{"compound": "Li4SrLa3Am6O18", "space_group": "P4/mmm", "system": "(102) facet", "method": "ML-DFT-r2SCAN", "surface energy [J/m²]": 0.96}